ML estimates

1. V3Mn3(TeO6)(PO4)2 [P321]: ML-r2SCAN+U electron effective mass along the c axis 7.3 m0
2. C17H13ClCu4S [P-1]: ML-r2SCAN + spin-orbit coupling valence-band spin splitting 0.00 meV
3. Ti₃Si₃Tc₂O₁₆ [P1̄, no. 2], at T = 300 K: ML-DFT-r2SCAN median heat-carrier speed 4.28 km/s
4. Cu₂SiO₄ [Pnma, no. 62]: ML-DFT-r2SCAN highest lattice vibrational frequency 1059 1/cm
5. FeZrF₆ [R3̄, no. 148]: ML-r2SCAN+U F_vib(298 K) 5 meV/atom
6. La₃Hf₆N₁₁ [P4bm, no. 100], (110) surface: ML-DFT-r2SCAN mean tensile surface stress (τ_11 + τ_22)/2 0.97 N/m
7. ZrTaSb [Pnma, no. 62]: ML-DFT-r2SCAN cohesive energy 5.92 eV atom⁻¹
8. BaY4S5 [C2/m]: ML-r2SCAN+rVV10 K/G 1.78
9. C₂₅H₂₄AgN₈O₃P [P1, no. 1]: ML-r2SCAN+rVV10 estimated derivative of the smallest direct gap with respect to ln V 1.04 eV
10. CrGaWO₆ [Pbcn, no. 60]: ML-r2SCAN+U mean vibrational frequency 408 1/cm
11. CaScPd₆ [P4/mmm, no. 123]: ML-DFT-r2SCAN reflectivity (550 nm) 53.1 %
12. NbO(AsO₄) [P4/n, no. 85], hydrogen interstitial defect (Hᵢ): ML-DFT-HSE06 (remark: further charges may be stable) transition level ε(-/0) measured down from the CBM 0.67 eV